Surrogate-model predictions for known or invented materials (not simulated directly):

formula & symmetry & system & method & result \\
\hline
K$_2$Al$_2$Zn$_7$Sn$_3$As$_{10}$ & P4$_2$/n, tetragonal & at 300 K & ML-r²SCAN+rVV10 & κ$_{lat}$ 1.20 W/mK \\
La$_3$Al$_5$ & Cmcm, orthorhombic & - & ML-r2SCAN & lowest volume plasmon energy E$_p$ 12.5 eV \\